Estimates, from a fitted model

For each compound: ML-estimated C12 [GPa]; ML-estimated coefficient of thermal conductivity [W/m·K]; ML-estimated bulk modulus B [gigapascals]
indium phosphide In0.4P0.6 = 43 4.16 63
BaN5V = 44 3.10 45.4
SrBa3IAu6F25 = 27 0.75 30.0
Ta-Fe compound Ta0.95Fe0.05 = 160 26.1 205
Mg2O = 56 59 85
selenium(VI) fluoride = 3.4 1.47 6.9
rubidium nitride Rb3N = 7.3 1.26 10.1
Ti-V compound Ti0.37V0.63 = 110 14.7 134
Mg1.7Pt0.3 = 39 46.2 56
Fe1.85Ge0.15N = 130 5.7 198
Cs2SrI4Cl4 = 9 0.347 11.3
Pt0.77Ag0.23 = 200 52 230
Yb0.96O0.04Ni3Al9.23 = 58 26.7 110
Ca3Te2Br6O24 = 21 1.28 35.8
molybdenum monocarbide = 220 130 351
Pr-V-Sn compound PrV6Sn6 = 71 3.24 115